A machine-learned model estimated all of the following values to approximate the stated functional; they are not calculations or measurements. Some random noise has been added.

Next is a vacancy with two Se on neighbouring lattice sites in Si with a single Al interstitial attached (remark: all defects neutral), where ML-HSE06 puts the interstitial trapping energy at about 3.8 eV.
As for the complex formed when a single Al interstitial joins a vacancy with two Bi on neighbouring lattice sites in silicon (remark: all defects neutral), the interstitial-to-cluster binding energy with ML-HSE06 comes out at 4.3 eV.
The predicted neutral-state binding energy for the Sn-on-Si substitution and the Au_i defect in adjacent positions in the SiGe, ordered as zinc blende (the real alloy is random) lattice, using ML-HSE06, is about 0.1 eV.
The ML-HSE06 functional places the cumulative binding energy for the MgB3V complex in silicon (remark: all defects neutral) at 3.39 eV.
The ML-HSE06 data give the trapping energy (energy released when the neutral cluster binds one more neutral interstitial) for an extra N atom between lattice sites bound to the dopant-decorated vacancy Bi3V in Ge (Fd-3m) as 1.2 eV.
Note that the ML-HSE06 neutral-pair binding energy (positive when the pair is more stable than its separate neutral parts) for an interstitial Pd atom immediately neighbouring Na on the Ge sublattice in Ge (Fd-3m) is 2.5 eV.
The neutral binding energy (referenced to the two isolated neutral defects, positive if pairing is favoured) for a pair of adjacent defects in SiGe comprising a single S atom replacing Si and the Ru_i defect, according to ML-HSE06, is 1.3 eV.
System: interstitial Mo added to a complex of one vacancy and four Al on adjoining lattice sites in silicon (remark: all defects neutral); functional: ML-HSE06; interstitial-to-cluster binding energy: 2.2 eV.
Turning to the first-neighbour pair formed by F on the Si sublattice and the Sn-on-Si substitution in Si, the ML-HSE06 pair binding strength (energy by which the neutral pair lies below its separate neutral constituents) amounts to 1.3 eV.
In this work, the trapping energy (energy released when the neutral cluster binds one more neutral interstitial) for a single Ni interstitial added to a vacant site bordered by one Al in substitutional positions in silicon at the ML-HSE06 level is 2.9 eV.
The ML-HSE06 prediction for the defect-pair binding energy of the H interstitial as a nearest neighbour of vanadium substituting for Ge in Ge (Fd-3m) (remark: all defects neutral) is 1.9 eV.
Density functional theory with ML-HSE06 puts the interstitial binding energy (relative to the existing neutral cluster and a distant neutral interstitial, positive if bound) for the Li interstitial added to the dopant-decorated vacancy Zn3V in Si at 1.1 eV.
For the Re_Ge substitutional defect immediately neighbouring the Ta_Si substitutional defect in SiGe, ordered as zinc blende (the real alloy is random), ML-HSE06 gives the pair dissociation energy (energy needed to split the neutral pair into isolated neutral defects) as 2.4 eV.
